Surrogate-model predictions

ML-predicted HSE06 run on β-Si3N4, Nb_Si-Si_N complex (remark: shallow levels aren't counted) finished: transition level above valence band (-1/-2) = 4.68 eV
ML-estimated HSE06 run on wurtzite GaN, nearest-neighbour configuration of the Li interstitial and the Cu_i defect (remark: shallow levels aren't counted) finished: +3/+2 charge-state transition energy above the VBM = 0.06 eV
surrogate HSE06 run on polar orthorhombic HfO2, interstitial beryllium paired with an extra, interstitial copper atom (remark: shallow levels aren't counted) finished: thermodynamic charge transition level (-1/-3) from the valence band = 5.54 eV
ML-predicted HSE06 run on cubic diamond (C), O at a site normally held by C with substitutional Te on the C site as its nearest neighbour (remark: shallow levels aren't counted) finished: thermodynamic +1/0 level above the valence band = 2.62 eV
surrogate HSE06 run on 4H-SiC [P63mc], one H atom in an interstitial position as a nearest neighbour of substitutional Zn on the C site (remark: shallow levels aren't counted) finished: ε(+1/0) referenced to the valence band edge = 0.68 eV
surrogate HSE06 run on alpha-quartz SiO2 [P3221], As on the Si sublattice in the first coordination shell of the B_Si substitutional defect (remark: shallow levels aren't counted) finished: transition level above valence band (0/-2) = 5.4 eV
surrogate HSE06 run on diamond cubic Si [Fd-3m], Zn on Si's site next to interstitial Mn (remark: shallow levels aren't counted) finished: thermodynamic charge transition level (+1/0) from the valence band = 0.43 eV
ML-predicted HSE06 run on monoclinic ZrO2, interstitial Cr next to interstitial Li (remark: shallow levels aren't counted) finished: thermodynamic +2/+1 level above the valence band = 3.63 eV